Values estimated by a neural network for possibly hypothetical materials (not first-principles results):

At the ML-r2SCAN+rVV10 with HSE06 band edges level, Pd(111) on CdF2(110) (fluorite structure) shows an electron Schottky barrier of 1.44 eV.
According to ML-r2SCAN+rVV10, TlCl3 in bilayer form (remark: this method failed a lab check) has a W_sep of 0.220 J m-2.
According to ML-DFT (r2SCAN), Ag2Mg11Se12 in P-3m1 has a compression modulus of 67 GPa.
At the ML-r2SCAN+rVV10 level, the (023) surface of SrLaAuTeSe2 in Cmcm shows an E_surf of 0.57 J m-2.
At the ML-r2SCAN+rVV10 level, P4/nmm LaCuOSe(102) on Fm-3m Cu(100), fit 4 (remark: this method failed a lab check) shows an ideal work of separation of 1.50 J m-2.
At the ML-r2SCAN with HSE06's shift level, a-Se-Cr-Ag (26 at.% Cr and 24 at.% Ag, balance Se) (remark: a learned potential made the glass; this method failed a lab check) shows an estimated band gap energy by the Tauc method of 1.43 eV.
At the ML-r2SCAN+rVV10 level, In(101)/O-terminated PdCoO2(0001) (delafossite structure) (remark: this method failed a lab check) shows an ideal work of separation of 2.55 J m-2.
According to ML-DFT (r2SCAN), a (30-31)-oriented surface of Ta2NbB6 in P6/mmm has a work function Φ of 4.34 eV.